Source of all values: a machine-learned model estimating the named method's output, not calculations or measurements. Some random noise has been added.

Our ML-predicted hybrid DFT (HSE06) estimate of the pair dissociation energy (energy needed to split the neutral pair into isolated neutral defects) for a single arsenic atom replacing S adjacent to the O_S substitutional defect in ML WS2 is 0.69 eV.
Our ML-predicted hybrid DFT (HSE06) estimate of the complex binding energy (energy released on pairing) for neutral defects for the Al-Te pair (Al$_{Y}$–Te$_{O}$) in C-type O$_{3}$Y$_{2}$ is 2.1 eV.
The binding energy (neutral defects, isolated defects minus complex) obtained with ML-predicted hybrid DFT (HSE06) for Ta on Cd's site next to interstitial Zn in zinc-blende CdTe (F-43m) is about 1.0 eV.
The ML-predicted hybrid DFT (HSE06) prediction for the pair binding energy (energy cost of separating the pair) for neutral defects of a Ni$_{\mathrm{i}}$-Mo$_{\mathrm{Si}}$ pair in 3C-SiC (F$\bar{4}$3m, No. 216) is about 2.0 eV.
Note on the V_Al-Zn_i associate in zinc-blende aluminum arsenide (F-43m): binding energy (positive if they attract) (between neutral defects) with ML-predicted hybrid DFT (HSE06) is about 5.23 eV.
We consider S on O's site next to Sr on Ge's site in rutile GeO2 (P42/mnm), for which the ML-predicted hybrid DFT (HSE06) pairing energy for neutral pair from neutral constituents (positive means attraction) is about 1.15 eV.
If ML-predicted hybrid DFT (HSE06) is used for S(i)-Cr(i) in anatase titanium(IV) oxide, the resulting binding energy (positive if they attract) (between neutral defects) is about 2.86 eV.
